crystal  symmetry  method  result
NiGa4AlLa10  I4/mcm  ML-r²SCAN  Drude plasma frequency 1.74 eV
Mn2Al6V4Fe3Rh2  Cm  ML-r²SCAN, from the Fermi surface  average unscreened plasma frequency 1.84 eV
Ga6Sc2Hf2YP8  P2/m  ML-r²SCAN  Drude plasma frequency 3.40 eV
Au5Sn4Ni  P4/mmm  ML-r²SCAN  Drude plasma frequency 7.04 eV
Sn10V12Mn5Hf3  I-4  ML-r²SCAN  Drude plasma frequency 1.32 eV
CPo  Fm-3m  ML-r²SCAN+rVV10  Drude plasma frequency 5.77 eV
IrGa2Sr  R3m  ML-r²SCAN  Drude plasma frequency 4.59 eV
GeAl2Ag  P4/mmm  ML-r²SCAN  Drude plasma frequency 8.62 eV
Pt4NiBa2Te3  P-4m2  ML-r²SCAN  Drude plasma frequency 2.65 eV
La3AsS2  Immm  ML-r²SCAN  Drude plasma frequency 4.63 eV
α-Zr5Si4  -  ML-r²SCAN  Drude plasma frequency 2.01 eV
Zn2Fe2CuAu3  P-6m2  ML-r²SCAN  Drude plasma frequency 5.09 eV
Pb6Co4Mn  Cm  ML-r²SCAN  Drude plasma frequency 2.51 eV
MgAu8Zn2  C2/m  ML-r²SCAN  Drude plasma frequency 6.94 eV
Cu2ScLaN4  P4mm  ML-r²SCAN  Drude plasma frequency 3.55 eV
Sn3Ni4Mg  R-3m  ML-r²SCAN  Drude plasma frequency 5.60 eV
Pd4IrCo3  C2/m  ML-r²SCAN  Drude plasma frequency 5.09 eV
Sr3As  R-3m  ML-r²SCAN+rVV10  Drude plasma frequency 1.73 eV
CaAlSi3Ni  P4/mmm  ML-r²SCAN  Drude plasma frequency 4.28 eV
Ba2AgHfSe5  Cmc21  ML-r²SCAN+rVV10  Drude plasma frequency 1.52 eV
IrNiMn3Cs3S13  P2/m  ML-r²SCAN+rVV10  Drude plasma frequency 0.87 eV
SrAl4Si5Pd4  R-3m  ML-r²SCAN  Drude plasma frequency 4.18 eV
LiAg3Sb3Pt19  Cm  ML-r²SCAN  Drude plasma frequency 3.11 eV
NiAg11Y  P3m1  ML-r²SCAN  Drude plasma frequency 4.69 eV
Sn5Ni24Ga6In24Ca9  R3m  ML-r²SCAN  Drude plasma frequency 3.18 eV
BaSr2Si2GeRu3  P-4m2  ML-r²SCAN+rVV10  Drude plasma frequency 2.28 eV
Ru2Mg3Ge3  Cmcm  ML-r²SCAN  Drude plasma frequency 3.32 eV
Rh2Ir3Ni8In2La7  P1  ML-r²SCAN  Drude plasma frequency 1.86 eV
Pt3Cu9Ge  P-43m  ML-r²SCAN, from the Fermi surface  average unscreened plasma frequency 4.34 eV
VTa2Se4  C2/m  ML-r²SCAN  Drude plasma frequency 1.61 eV
Nb8Si3Te8S  P4_2/mmc  ML-r²SCAN+rVV10  Drude plasma frequency 1.59 eV
In2Ca2Ge3  Cc  ML-r²SCAN  Drude plasma frequency 1.58 eV